| Compound | Symmetry | Theory | Surface energy per unit area [J/m2] |
|---|---|---|---|
| ZnSbAsSe (102) surface | I2₁2₁2₁ | ML-r2SCAN | 0.37 |